Machine-learning estimates, not calculations

Q: What does ML-predicted HSE06 give for Sc substituting for Zr immediately neighbouring the V_Zr defect in monoclinic ZrO2?
A: The binding energy (positive if they attract) (between neutral defects) is -0.2 eV.

Q: What does ML-estimated HSE06 give for a single Bi atom replacing Si and the Pt_Si substitutional defect side by side in 4H-SiC?
A: The binding energy (positive if they attract) (Bi_Si(-1) + Pt_Si(-1) → Bi_Si–Pt_Si(-2)) is 0.62 eV.

Task: estimate the ML-estimated HSE06 result for a complex of a silver atom occupying a zinc site and an aluminum atom occupying a gallium site in crystalline InGaZnO4, with Ga and Zn ordered in rows.
Answer: binding energy (positive if they attract) (Ag_Zn(0) + Al_Ga(0) → Ag_Zn–Al_Ga(0)) 0.07 eV

Q: What does ML-predicted HSE06 give for a complex of Ca substituting for Si and a Si interstitial in silicon?
A: The neutral-state association energy is 2.97 eV.

Q: What does ML-predicted HSE06 give for the As_Hf-Li_Hf pair in monoclinic HfO2 [P21/c]?
A: The binding energy (positive if they attract) (As_Hf(+1) + Li_Hf(-3) → As_Hf–Li_Hf(-2)) is 1.21 eV.

Task: estimate the surrogate HSE06 result for interstitial Ni beside Sb on the Si site in sinoite (Si2N2O).
Answer: binding energy (positive if they attract) (Sb_Si(+1) + Ni_i(+1) → Sb_Si–Ni_i(+2)) -0.71 eV

Task: estimate the ML-estimated HSE06 result for Sc occupying one Ga site with a single C atom replacing O as its nearest neighbour in beta-Ga2O3.
Answer: reaction energy gain for C_O(+4) + Sc_Ga(0) → C_O–Sc_Ga(+4) -0.51 eV

Task: estimate the ML-HSE06 result for a nearest-neighbor pair of Ta replacing a Ga atom and a Sr atom occupying a Ga site in zinc-blende GaSb.
Answer: binding energy for E_F pinned at the conduction band's bottom 0.03 eV

Task: estimate the ML-predicted HSE06 result for substitutional Zr on the Ga sublattice next to a Li_i interstitial in In0.5Ga0.5As, with In and Ga in alternate (001) planes (the real alloy is mostly random).
Answer: E_B (neutral) -0.24 eV

Task: estimate the estimated HSE06 result for Sr substituting for Ga immediately neighbouring B occupying one Ga site in zinc-blende GaAs.
Answer: energy lowering upon pairing, B_Ga(0) + Sr_Ga(0) → B_Ga–Sr_Ga(0) 0.48 eV

Q: What does ML-HSE06 give for Nb occupying one Ge site adjacent to a single Ga atom replacing Ge in rutile GeO2?
A: The binding energy with the Fermi level at the conduction band's bottom is 0.52 eV.

Task: estimate the surrogate HSE06 result for substitutional Ca on the Zr site as a nearest neighbour of Mg occupying one Hf site in Hf0.5Zr0.5O2 in hafnia's polar orthorhombic form, with Hf and Zr in alternate (001) planes.
Answer: pair binding energy for a Fermi level at mid-gap -0.53 eV

Q: What does ML-predicted HSE06 give for C on O's site next to Se on O's site in α-quartz SiO2?
A: The binding energy for C_O(+2) + Se_O(+1) → C_O–Se_O(+3) is 0.7 eV.

Task: estimate the ML-HSE06 result for a single Fe atom replacing Ti in the first coordination shell of Si on the Ti sublattice in tetragonal SrTiO3.
Answer: energy gain upon Fe_Ti(-2) + Si_Ti(0) → Fe_Ti–Si_Ti(-2) -0.02 eV

Q: What does surrogate HSE06 give for a B_In substitution paired with W replacing an In atom in cubic InP [F-43m]?
A: The binding energy (positive if they attract) (B_In(0) + W_In(+3) → B_In–W_In(+3)) is 0.04 eV.

Task: estimate the ML-HSE06 result for In on Si's site next to interstitial F in zinc-blende SiGe [F-43m] (an ordered alloy).
Answer: association energy for In_Si(-1) + F_i(+1) → In_Si–F_i(0) 0.42 eV

Q: What does ML-HSE06 give for Sc on the In site paired with Sr in place of one In atom in bixbyite In2O3?
A: The fixed-charge binding energy (q = +1) is 0.47 eV.

Task: estimate the estimated HSE06 result for a complex of the W-on-Al substitution and a single Sn atom replacing Al at nearest-neighbour separation in wurtzite AlN.
Answer: charge-conserving binding energy for Sn_Al(0) + W_Al(0) → Sn_Al–W_Al(0) 0.96 eV

Task: estimate the ML-estimated HSE06 result for S substituting for N paired with the C_N substitutional defect at nearest-neighbour distance in β-Si3N4 [P63/m].
Answer: charge-neutral pair binding energy 3.38 eV

Task: estimate the ML-predicted HSE06 result for F on the Se sublattice directly beside the Ti_W substitutional defect in 2H-WSe2 [P63/mmc].
Answer: neutral complex dissociation energy 1.92 eV

Task: estimate the ML-predicted HSE06 result for substitutional S on the C sublattice next to a N interstitial in cubic diamond (C).
Answer: stabilization energy of the pair in S_C(+1) + N_i(-1) → S_C–N_i(0) 3.22 eV

Q: What does ML-estimated HSE06 give for the nearest-neighbour pair of Re at a site normally held by Al and a single Te atom replacing O in α-Al2O3 [R-3c]?
A: The binding energy (positive if they attract) (Re_Al(+2) + Te_O(0) → Re_Al–Te_O(+2)) is 0.98 eV.

Task: estimate the estimated HSE06 result for the Si_O-Li_i pair in bixbyite Y2O3.
Answer: binding energy (positive if they attract) (Si_O(-1) + Li_i(+1) → Si_O–Li_i(0)) 0.69 eV

Task: estimate the surrogate HSE06 result for the Mn interstitial in the first coordination shell of one Re atom in place of a host W atom in tungstenite (WS2) [P63/mmc].
Answer: binding energy of the 0 complex 0.79 eV